## Pd8Sn [I4/mmm], (100) surface
ML-r2SCAN meta-GGA results
surface energy: 1.6 J/m²

## Al2SnHg3Se8 [P-421m]
ML-r2SCAN+D4 results
energy of formation: -0.5 eV per atom

## ZrRu2/beryllium telluride (001)
ML-r2SCAN meta-GGA results
interface energy: 0.6 J/m²

## Se19H16ClVO [P-1]
ML-r2SCAN+rVV10 results
mean electron mass: 11 electron masses

## Zr17.5Al10.6Lu8.4O63.5 glass
ML-r2SCAN meta-GGA results
remark: a learned potential made the glass
static dielectric constant: 17

## BaSc2(SO3)4 [I222]
ML-r2SCAN meta-GGA results
electronic permittivity: 3.1

## Ca24Zn21Ag3Ge16 [Cmcm]
ML-r2SCAN meta-GGA results
plasma frequency: 1.9 eV

## Ca26Mg(O2)27 [I4/mmm]
ML-r2SCAN meta-GGA results
mean electron mass: 1.6 electron masses

## Mg2NOF5 [P212121]
ML-r2SCAN+rVV10 results
predicted band gap: 3.4 eV

## platinum (111) bonded to scandium oxide (110) (bixbyite type)
ML-r2SCAN+rVV10 with HSE06 band edges results
electron barrier: 3.1 eV

## cubic yttrium dihydride (110)/tetragonal AlInAs2 (100) [zincblende (110)]
ML-r2SCAN+rVV10 with HSE06 band edges results
remark: this method failed a lab check
electron barrier: 0.4 eV

## ordered CaTe0.2S0.8 [I-4m2]
ML-r2SCAN+rVV10 results
mean lattice thermal conductivity with one isotope of each element at 300 K by the Boltzmann equation in r2SCAN: 6 W/(m K)

## Ge2TeS [P21/m], neutral S vacancy, S-rich
ML-r2SCAN meta-GGA results
defect formation energy: 2.1 eV

## Ir2Si/gallium arsenide (100)
ML-r2SCAN with HSE06 band edges results
remark: this method failed a lab check
electron barrier: 0.7 eV

## scandium phosphide/indium phosphide (110)
ML-r2SCAN with HSE06 band edges results
remark: this method failed a lab check
electron barrier: 0.4 eV

## barium orthostannate [P42/ncm]
ML-HSE06 hybrid DFT results
predicted band gap: 4.4 eV